Estimates for ideal, clean interfaces

Formula, Method, Remark, Interfacial work of separation [J m⁻²]
P4/nmm PrOI(001) on P-4m2 InGaAs2(100) [zincblende (110)], ML-r²SCAN+rVV10, -, 0.24
tetragonal CaO₂(001)/NaCl-type NdN(100), ML-r²SCAN+rVV10, -, 2.26
P63/mmc ZrNi3(0001) on Pm-3m PrCd(111), ML-r²SCAN+rVV10, -, 3.05
tetragonal BaSe₃(101)/cubic GaSb(111)B, ML-r²SCAN+rVV10, -, 0.83
hexagonal PtSn(101̄0)/hexagonal Nb₃S₄(112̄0), ML-r²SCAN+rVV10, -, 0.78
cubic Yb(111)/orthorhombic Si₂N₂O(100), ML-r²SCAN+rVV10, this method failed a lab check: work of separation, 3.52
Imm2 Cu2SnTe3(010) on Fm-3m TaC(100), ML-r²SCAN+rVV10, -, 0.79
hexagonal BaAg₅(112̄1)/monoclinic NbSb₂(201̄), ML-r²SCAN+rVV10, -, 1.54